compound	theory	remark	elastic modulus (E) [GPa]
34.8La2O3·55.1HfO2·10.1P2O5 glass	ML-r2SCAN+rVV10	a learned potential made the glass	91
Fe55Si24P21 glass	ML-DFT (r2SCAN)	a learned potential made the glass; the modulus is about 15% above a fully relaxed glass's	170
51.1TeO2·42.6SiO2·6.4La2O3 glass	ML-r2SCAN+rVV10	a learned potential made the glass	53
non-crystalline Ca76Mg19La5	ML-DFT (r2SCAN)	a learned potential made the glass; the modulus is about 15% above a fully relaxed glass's	18.6
amorphous Hf37Al24La20W19 oxide	ML-r2SCAN+rVV10	a learned potential made the glass	96
68.1K2O·31.9SiO2 glass	ML-r2SCAN+rVV10	a learned potential made the glass	29.9
amorphous C88H12 at 2.661 g/cm³	ML-r2SCAN+rVV10	a learned potential made the glass	467
Si0.49Ca0.23Y0.21Mg0.07O1.2N0.263 glass	ML-r2SCAN+rVV10	a learned potential made the glass	98
amorphous Sn51Mg26Zr17Zn6 oxide	ML-r2SCAN+rVV10	a learned potential made the glass	129
As21Sb31Se48 glass	ML-r2SCAN+rVV10	a learned potential made the glass	19.6
In53Te22Se25 glass	ML-r2SCAN+rVV10	a learned potential made the glass	34.2
amorphous Hf61Zr28Y11 oxide	ML-r2SCAN+rVV10	a learned potential made the glass	143
La0.92Al0.08O0.614N0.59 glass	ML-r2SCAN+rVV10	a learned potential made the glass	68
44.4B2O3·40.7La2O3·14.8TiO2 glass	ML-r2SCAN+rVV10	a learned potential made the glass	70
96.4HfO2·3.6Sc2O3 glass	ML-r2SCAN+rVV10	a learned potential made the glass	151
amorphous W78Hf14Zr8 oxide	ML-r2SCAN+rVV10	a learned potential made the glass	44.2
Sn35Ge7Sb15Te43 glass	ML-r2SCAN+rVV10	a learned potential made the glass	26.9
amorphous Co31Ni33B36	ML-DFT (r2SCAN)	a learned potential made the glass; the modulus is about 15% above a fully relaxed glass's	183
39.5Ta2O5·36P2O5·24.6GeO2 glass	ML-r2SCAN+rVV10	a learned potential made the glass	70
non-crystalline Fe80Co5Si3B12	ML-DFT (r2SCAN)	a learned potential made the glass; the modulus is about 15% above a fully relaxed glass's	160
non-crystalline Fe43Ni25Ta11Si21	ML-DFT (r2SCAN)	a learned potential made the glass; the modulus is about 15% above a fully relaxed glass's	154
Zr42C11N11H36 glass (2.213 g/cm3)	ML-r2SCAN+rVV10	a learned potential made the glass	141
87ZrO2·13SiO2 glass	ML-r2SCAN+rVV10	a learned potential made the glass	130
35.1Ta2O5·28.4ZrO2·21.6HfO2·14.9SiO2 glass	ML-r2SCAN+rVV10	a learned potential made the glass	101
amorphous In54Mg46 oxide	ML-r2SCAN+rVV10	a learned potential made the glass	116
66.7SnO2·23.5Ga2O3·9.9ZnO glass	ML-r2SCAN+rVV10	a learned potential made the glass	128
Al0.84Sc0.16O0.6N0.6 glass	ML-r2SCAN+rVV10	a learned potential made the glass	185
56.2SnO2·39.6ZnO·4.2In2O3 glass	ML-r2SCAN+rVV10	a learned potential made the glass	118
non-crystalline Fe77Ni23	ML-DFT (r2SCAN)	a learned potential made the glass; the modulus is about 15% above a fully relaxed glass's	147
As5Te17S78 glass	ML-r2SCAN+rVV10	a learned potential made the glass	12.1
Ga67O11H22 glass (1.844 g/cm3)	ML-r2SCAN+rVV10	a learned potential made the glass	63
53.2SiO2·30.9TeO2·6.4Na2O·9.6MgO glass	ML-r2SCAN+rVV10	a learned potential made the glass	54